# Approximate values from a learned model for real and hypothetical materials

With ML-GW (G₀W₀@r2SCAN), we obtain for tetragonal Li2In6Ag2Te4Se7 (I41/a, tetragonal) an estimated band-gap energy of 1.9 eV. With ML-r2SCAN, we obtain for orthorhombic CsBaCuO2 (Pnma, orthorhombic) an average linear thermal expansion coefficient at 300 K of 16 ppm/°C.